Estimated by a model fitted to DFT

HfO2 (space group Pca21), As on O's site next to La on Hf's site; ML-HSE06 (remark: shallow levels aren't counted); transition level below conduction band (+2/0): 3.77 eV